Properties predicted by machine learning (not simulated directly).

ML-r2SCAN meta-GGA predicts that a-HfSiO4 with a crystalline Al3V overlayer, interfacial oxygen 4.5 nm⁻² (remark: a learned potential made the glass; this method failed a lab check) has a WF_eff of 3.92 eV.

ML-r2SCAN+rVV10 predicts that the (112) surface plane of LuO2 (lutetium oxide) in P2_1/c has a valence band maximum below the vacuum level of 5.55 eV.

ML-r2SCAN+rVV10 gives the (001) surface plane of AlIn2 intermetallic in P2_1/c a surface formation energy of 0.61 J m-2.

ML-r2SCAN+rVV10 predicts that amorphous Si₀.₆₉Al₀.₃₁OxNy (N/(N+O) = 0.2) (remark: a learned potential made the glass) has a gravimetric density of 2.64 g/cm³.

ML-r2SCAN meta-GGA gives the (211) surface plane of Mg3Nb24MoPt4 intermetallic in Pm-3 a workfunction of 3.88 eV.

ML-r2SCAN and r2SCAN+rVV10 predicts that ZnAlAsTe in R3m has a static εr of 10.5.

ML-r2SCAN, quasi-harmonic to first order gives LaGdSi4 (lanthanum gadolinium silicide) in I4/mmm a r²SCAN orientation-averaged coefficient of linear thermal expansion at room temperature of 13.3 ppm/°C.

ML-DFT (PBEsol) predicts that Ba2Y6Th2Ho2C15 in P2/m has an enthalpy of formation of -0.28 eV atom⁻¹.

ML-r2SCAN meta-GGA predicts that Y2Ir9B6 (yttrium iridium boride) in P6/mmm has a Drude plasma frequency of 3.96 eV.

ML-r2SCAN+D3 gives amorphous Ge12As34Se54 (remark: a learned potential made the glass) a formation energy E_f of -0.06 eV atom⁻¹.

ML-r2SCAN with HSE06 band edges predicts that the Si (001)/LaZn5 interface, with N segregated at the interface (remark: this method failed a lab check) has an electron barrier height of 0.33 eV.

ML-r2SCAN+U+rVV10 gives KFe4SiSe3O16 in P-1 a hole eff. mass of 23.2 mₑ.

ML-HSE06 + spin-orbit coupling gives the InxGa1−xSb (x = 0.3125)/AlAs1−xSbx (x = 0.8125) interface, strained to GaSb (001) (remark: this method failed a lab check) a conduction band lineup (second layer measured from the first layer) of 0.46 eV.

ML-r2SCAN meta-GGA predicts that Ca2Sn (dicalcium stannide) in Fm-3m has a hole eff. mass of 1.89 mₑ.

ML-r2SCAN+rVV10 with HSE06 band edges predicts that a film of Zn2SnO4 (100) [spinel (110)] on InGaSb2 (100) [zincblende (110)] has a valence band lineup (film measured from the substrate) of -2.61 eV.

ML-r2SCAN meta-GGA predicts that a single phosphorus impurity atom in Zr (zirconium) in P6_3/mmc has a solution energy referenced to the solute's elemental chemical potential of -1.48 eV.

ML-r2SCAN meta-GGA gives ZnCr3Re2Ir7W2 in Immm an enthalpy of formation of -0.24 eV atom⁻¹.

an ML model of a dielectric-dependent hybrid + spin-orbit coupling predicts that the CaTixGe1−xO3 (x = 0.75)/KNbO3 interface, strained to LaScO3 (001) (remark: this method failed a lab check) has a valence band lineup (first layer measured from the second layer) of -0.09 eV.

ML-r2SCAN meta-GGA predicts that Ti2Nb2AlMoC5 (10-13) in P-3m1 has a workfunction of 3.88 eV.

ML-r2SCAN meta-GGA gives RbMg6(P3O10)(P2O7)2 in P21/m a hole eff. mass of 10.5 mₑ.

ML-r2SCAN+U gives Li2MnSc2O5 (lithium manganese scandium oxide) in C2/m a shear modulus of 76 GPa.

ML-r2SCAN meta-GGA gives Zr6N5 (zirconium nitride) in Pmmm a shear modulus of 121 GPa.

ML-r2SCAN meta-GGA gives MgZnO2 (magnesium zinc oxide) in R3m an average lattice thermal conductivity κL at room temperature without isotope scattering (Boltzmann transport equation, r2SCAN) of 45 W m⁻¹ K⁻¹.

ML-r2SCAN meta-GGA predicts that Ca7Y3NiPd intermetallic in Pca2_1 has a Drude plasma frequency of 1.63 eV.

ML-r2SCAN+rVV10 gives amorphous Al83B17 oxynitride with 19% N (remark: a learned potential made the glass) a ΔEf of -2.72 eV atom⁻¹.

ML-r2SCAN meta-GGA gives Mg2V3Ga in P63/mmc a shear modulus of 50 GPa.

ML-r2SCAN meta-GGA predicts that the neutral V_Sm defect in Sm2Ca12P7 (samarium calcium phosphide) in P-6 (Sm-rich) has a defect formation enthalpy ΔHf of 1.60 eV.

ML-RPBE gives the (01-12) surface of Nb8C5 in R-3m a DFT (RPBE) adsorption energy for H* of -0.94 eV.

ML-r2SCAN+rVV10 gives GaTe monolayer in contact with Re (10-10) an energy per unit area to separate the interface into unrelaxed slabs of 1.98 J m-2.

ML-r2SCAN meta-GGA predicts that BaVRu2 in P4/mmm has a Drude plasma frequency of 4.26 eV.

ML-r2SCAN meta-GGA gives ZnY2SnO6 (zinc yttrium tin oxide) in R3 a static εr of 16.3.

ML-HSE06 + spin-orbit coupling predicts that the ZnSe/ZnxMg1−xSe (x = 0.8125) interface, strained to Si0.25Ge0.75 (110) (remark: this method failed a lab check) has a conduction band lineup (second layer measured from the first layer) of 0.05 eV.